# Estimates from a network trained on simulations

When KRaPuO4 (I4mm) is calculated with ML-r2SCAN, the mean electron mass is 10.2 m_e.